ML estimates for real and hypothetical materials.

crystal & symmetry & system & functional & remark & result \\
\hline
(201)-oriented AlIn$_{6}$Na surface & P4/mmm & - & ML-r2SCAN meta-GGA & - & E$_{vac}$ − E$_{F}$ 3.80 eV \\
BiLi$_{3}$O$_{4}$ & P$\bar{1}$ & - & ML-G0W0 with spin-orbit coupling & - & estimated E$_{gap}$ 3.40 eV \\
SiC(111)B [F$\bar{4}$3m]/Ta$_{3}$N$_{5}$(023) interface & - & - & ML-r²SCAN+rVV10 & this method failed a lab check & interface separation energy 2.93 J m⁻² \\
(110)-oriented Hf$_{2}$N$_{3}$Ta$_{4}$ surface & P4$_{2}$/mnm & - & ML-r2SCAN meta-GGA & - & surface energy 2.45 J m⁻² \\
N$_{7}$NbSi$_{4}$ & F$\bar{4}$3m & - & ML-r2SCAN meta-GGA & - & estimated E$_{gap}$ 1.60 eV \\
Sb(01$\bar{1}$2)–ML PtSe$_{2}$ interface & - & - & ML-r²SCAN+rVV10 & - & unrelaxed interfacial cleavage energy 0.39 J m⁻² \\
Al$_{6}$Be$_{8}$Ca$_{3}$Li$_{2}$Pt$_{5}$ & Pm & - & ML-r2SCAN meta-GGA & - & estimated E$_{gap}$ 0.00 eV \\
Ba3Sc2TeS9 & P-3c1 & - & ML-r2SCAN meta-GGA & without LO-TO splitting & ω$_{max}$(Γ) 407 cm⁻¹ \\
As$_{2}$Fe$_{2}$HfSe$_{4}$Ti & C2/m & - & ML-HSE06 hybrid DFT & - & estimated E$_{gap}$ 0.00 eV \\
La$_{3}$Ir on top of amorphous ZrO$_{2}$ & - & - & ML-r2SCAN meta-GGA & a learned potential made the glass; this method failed a lab check & Φ$_{m}$,eff 3.57 eV \\
amorphous Al53Ga47 oxynitride with 14% N & - & - & ML-r²SCAN with HSE06's shift & a learned potential made the glass; this method failed a lab check & estimated Tauc gap 3.86 eV \\
Ag$_{16}$Ge$_{7}$Mn$_{8}$PtS$_{32}$ & P4$_{2}$ & - & ML-r²SCANh & - & estimated E$_{gap}$ 1.71 eV \\
TiTe$_{2}$–ML ZrNCl interface & - & - & ML-r²SCAN+rVV10 & - & unrelaxed interfacial cleavage energy 0.22 J m⁻² \\
Al$_{2}$MnS$_{2}$Se$_{8}$Y$_{4}$ & Cm & - & ML-r2SCAN meta-GGA & without LO-TO splitting & ω$_{max}$(Γ) 427 cm⁻¹ \\
Ce$_{3}$InS$_{6}$ & P2$_{1}$2$_{1}$2 & Ce diffusion via vacancies, ion charge: 2, path: the easiest & ML-HSE06 on a learned potential's paths & - & barrier height for migration 1.57 eV \\
(012)-oriented Cr$_{7}$LaNd$_{8}$O$_{24}$ surface & P$\bar{1}$ & - & ML-r²SCAN+U & 4f levels left out & VBM depth below vacuum 4.99 eV \\
Pnnm Ti2Se(100) on Pn-3m SiC2N4(110) & - & - & ML-r²SCAN+rVV10 & this method failed a lab check & interface separation energy 1.40 J m⁻² \\
SrAs2O6 & P-31m & (10-11) surface, from the bulk band edges & ML-r2SCAN meta-GGA & - & VBM depth below vacuum 8.02 eV \\
CuZn(110) on BeO(10−10) (wurtzite structure) & - & - & ML-r²SCAN+rVV10 with HSE06 band edges & - & n-type Schottky barrier height 5.27 eV \\
Ge$_{3}$TaTi$_{4}$ & Imm2 & - & ML-r2SCAN meta-GGA & - & plasma energy ħω_p 2.65 eV \\
Y$_{5}$Si$_{3}$/BAs(110) contact & - & - & ML-r²SCAN with HSE06 band edges & this method failed a lab check & n-type Schottky barrier height 1.43 eV \\
Ag$_{3}$B$_{3}$GeO$_{12}$Si$_{2}$ & I$\bar{4}$ & temperature: 300 K & ML-r2SCAN meta-GGA & - & isotopically pure κ$_{ph}$ 3.20 W m-1 K-1 \\
Bi$_{3}$La$_{5}$Rh & P2$_{1}$3 & - & ML-r²SCAN+rVV10 & - & formation enthalpy -1.03 eV atom⁻¹ \\
GeLu$_{10}$Te$_{16}$ & I4/m & - & ML-DFT-LDA & - & formation enthalpy -1.20 eV atom⁻¹ \\